Estimated by a model fitted to DFT

Formula; Symmetry; Case; Functional; Remark; Result
4H-SiC; P63mc; N on C's site next to interstitial Fe; ML-HSE06; shallow levels aren't counted; (+2/+1) double donor level above the valence band 1.41 eV
monoclinic HfO2; P21/c; C on Hf's site next to Sn on Hf's site; estimated HSE06; -; binding energy E_b (Fermi level at the host's own trapped hole's level, energy cost of separating the pair) 0.42 eV